Estimates for ideal, clean interfaces

film of MoSi2-type TaNi₂(001) on rhombohedral GeSb₂Te₄(0001); surrogate r²SCAN+rVV10 (remark: this method failed a lab check: work of separation); separation work 1.8 J m-2
F-43m NiMnSb(111) on Pm-3n Nb3Ge(100); surrogate r²SCAN+rVV10; separation work 3.4 J m-2
film of C15 ScNi₂(100) on orthorhombic Pb₃O₄(100); surrogate r²SCAN+rVV10 (remark: this method failed a lab check: work of separation); separation work 3.9 J m-2
film of tetragonal Ta₂Se(001) on orthorhombic V₃B₄(001); surrogate r²SCAN+rVV10; separation work 1.8 J m-2